Surrogate-model predictions

monoclinic hafnium oxide, pair made of a substitutional F impurity at the O site and a vanadium interstitial
functional: surrogate HSE06
remark: shallow levels aren't counted
(0/+1) charge transition level above the VBM: 4.54 eV